Rough figures, taken from calculations and perturbed at random

Task: estimate the approximate HSE06 result for La on Al's site next to La on Al's site in α-Al2O3.
Answer: transition level above valence band (+2/+1) 0.55 eV

Q: What does approximate HSE06 give for Ti occupying one Hf site and Ga occupying one Hf site side by side in HfZrO4 (space group Pc) (an ordered alloy) (remark: the host may rearrange around Ga_Hf–Ti_Hf(+1))?
A: The transition level above valence band (+1/0) is 1.04 eV.

Task: estimate the approximate HSE06 result for the Ga_Si-P_C complex in 4H-SiC (remark: at or just beyond a band edge in HSE06).
Answer: +1/0 level relative to the VBM -0.21 eV

Task: estimate the approximate HSE06 result for a C_N substitution next to Ca at a Ga site in hexagonal GaN.
Answer: ε(-1/-2) above the valence band maximum 2.85 eV

Task: estimate the approximate HSE06 result for Al substituting for C in cubic diamond (C).
Answer: ε(+1/0) − E_V -0.29 eV

Q: What does approximate HSE06 give for Cu substituting for Ga next to the As vacancy in ZB GaAs (remark: v_As can rearrange into a lower defect)?
A: The reaction energy gain for Cu_Ga(-2) + v_As(+1) → Cu_Ga–v_As(-1) is 1.04 eV.

Task: estimate the approximate HSE06 result for a complex of a N_O substitution and S at an O site in monoclinic HfO2 (remark: N_O–S_O(+7) has rearranged away from the named sites; N_O–S_O(+7) may not be converged; N_O–S_O(+5) may not be converged; a level of N_O–S_O may be missing).
Answer: location of ε(+7/+5) above the valence band edge 0.58 eV

Q: What does approximate HSE06 give for a single O vacancy immediately neighbouring Sn substituting for In in InGaZnO4 (space group P2/m) (an ordered alloy)?
A: The complex binding energy for total charge +3 is -0.49 eV.

Task: estimate the approximate HSE06 result for substitutional F on the O sublattice beside a F atom occupying an O site in zircon-type HfSiO4 (remark: F_O–F_O(0) has rearranged away from the named sites; the host may rearrange around F_O–F_O(0); the host may rearrange around F_O–F_O(-2)).
Answer: energy of the 0/-2 transition below the conduction band bottom 1.08 eV

Task: estimate the approximate HSE06 result for Hf interstitial [+4] in ZrO2 (space group P21/c) (monoclinic).
Answer: long-range migration barrier (along [1 0 0]) 2.61 eV

Task: estimate the approximate HSE06 result for the Cl-on-S substitution and the Ti-on-Mo substitution on neighbouring sites in 2H-MoS2 (space group P63/mmc).
Answer: Fermi-level-dependent binding energy at the conduction band's bottom 1.13 eV

Task: estimate the approximate HSE06 result for the Sn_Si-V_Si complex in diamond cubic Si (space group Fd-3m).
Answer: equilibrium binding energy at the valence band's top 1.02 eV

Task: estimate the approximate HSE06 result for substitutional Hf on the Sn sublattice diffusing with a Sn vacancy, q = -4 in SnO2 (rutile) (remark: r2SCAN's barrier changed by -0.36 eV from the smaller supercell to the larger, so it may not be converged in the cell's size).
Answer: rate-limiting migration barrier (along [0 0 1]) 3.34 eV

Q: What does approximate HSE06 give for the As_Si-Ge_Si complex in alpha-quartz SiO2 (space group P3221)?
A: The energy gain upon As_Si(-1) + Ge_Si(0) → As_Si–Ge_Si(-1) is 0.05 eV.

Q: What does approximate HSE06 give for the 1NN complex of a single P atom replacing Ge with one O atom in an interstitial position in zinc-blende SiGe (space group F-43m) (an ordered alloy)?
A: The binding energy associated with P_Ge(+1) + O_i(0) + 2 e⁻ → P_Ge–O_i(-1) is 0.76 eV.

Q: What does approximate HSE06 give for an interstitial H atom directly beside the Ti-on-Ga substitution in β-Ga2O3?
A: The binding energy, neutral complex from neutral partners is -0.34 eV.

Task: estimate the approximate HSE06 result for Hf replacing an Al atom paired with a Ti atom occupying an Al site in wurtzite AlN.
Answer: transition level above valence band (0/-1) 5.47 eV

Task: estimate the approximate HSE06 result for a complex of a C atom occupying a N site and C replacing a Si atom in beta-Si3N4.
Answer: binding energy associated with C_N(+1) + C_Si(+1) + h⁺ → C_N–C_Si(+3) 0.5 eV

Task: estimate the approximate HSE06 result for the first-neighbour pair formed by the O vacancy and a single N atom replacing O in rhombohedral LaAlO3.
Answer: complex binding energy, N_O(-1) + v_O(0) → N_O–v_O(-1) 0.14 eV

Q: What does approximate r2SCAN give for Sn_i(+4) in ZnO (space group P63mc) (wurtzite) (remark: r2SCAN's barrier changed by +0.32 eV from the smaller supercell to the larger, so it may not be converged in the cell's size; In r2SCAN another form that isn't compact lies up to 0.3 eV below the one that the barrier counts from)?
A: The energy barrier for diffusion (excluding formation) (within the (0 0 1) plane) is 1.6 eV.

Task: estimate the approximate HSE06 result for the first-neighbour pair formed by the Ga vacancy and a single Cd atom replacing Ga in zinc-blende GaP (remark: Cd_Ga–v_Ga can rearrange into a lower defect; v_Ga can rearrange into a lower defect).
Answer: binding energy evaluated at the conduction band's bottom -0.26 eV

Task: estimate the approximate HSE06 result for P on Se's site next to Ta on W's site in 2H-WSe2.
Answer: binding energy for all-neutral constituents -0.58 eV